Estimated by a model fitted to DFT

crystal  symmetry  system  method  migration barrier [eV]
tetragonal zirconia  #137  interstitial tungsten diffusion, singly positive  ML-estimated HSE06  1.9
hcp ruthenium  #194  diffusion of the Cu<sub>Ru</sub>-V<sub>Ru</sub> complex  surrogate r2SCAN  2.08
wurtzite beryllium oxide  #186  interstitial vanadium diffusion, doubly positive  ML-predicted r2SCAN  2.05
zinc-blende ZnSe  #216  interstitial bromine diffusion, singly negative  estimated HSE06  0.75
bixbyite yttrium oxide  #206  interstitial iodine diffusion, singly positive  estimated r2SCAN  1.27
orthorhombic yttrium fluoride  #62  interstitial cobalt diffusion, net charge 0  ML-estimated HSE06  0.65
wurtzite zinc oxide  #186  interstitial zirconium diffusion, doubly positive  ML-estimated r2SCAN  1.08
zinc-blende ZnTe  #216  interstitial bromine diffusion, singly positive  ML-predicted r2SCAN  0.59
zinc-blende boron arsenide  #216  diffusion of the Be<sub>B</sub>-V<sub>B</sub> complex, doubly negative  ML-predicted HSE06  3.52
zinc-blende indium phosphide  #216  interstitial molybdenum diffusion, singly positive  ML-estimated r2SCAN  1
monoclinic hafnium oxide  #14  interstitial chromium diffusion, net charge 0  ML-r2SCAN  2.58
Mo  Im-3m  K migration by the vacancy mechanism, bcc, on Mo's site, paired with a vacancy of Mo  ML-estimated r2SCAN  1.84
tetragonal strontium titanate  #140  diffusion of the Te<sub>O</sub>-V<sub>O</sub> complex, doubly positive  ML-estimated HSE06  1.43
4H-silicon carbide  #186  interstitial tungsten diffusion, singly positive  ML-predicted r2SCAN  2.44
HfSiO4  I41/amd  Sb migration by the interstitial mechanism, zircon-type, charge 0  ML-predicted r2SCAN  0.44
zircon-type ZrSiO<sub>4</sub>  #141  interstitial iodine diffusion, triply positive  ML-predicted r2SCAN  0.82